Estimates, from a fitted model

# ML-estimated heat conductivity [W/(m K)]; ML-estimated formation enthalpy [eV/atom]; ML-estimated bulk modulus K [GPa]; ML-estimated polycrystalline shear modulus [GPa]
ZrGe: 16.2, -0.92, 130, 75
Ru2LaN2: 10.7, -0.67, 171, 84
Ba0.94OZn0.06: 1.26, -2.81, 76, 34.4
HgHPO4: 1.67, -1.65, 61, 21.3
AlK3C3O9: 1.91, -2.15, 41.2, 22.4
Zr3Ba4Se10: 0.68, -1.91, 58, 27.1
BiPdLa: 1.71, -1.09, 76, 32.4
Gd2.98Nd0.02Ga5O12: 6.1, -2.88, 173, 86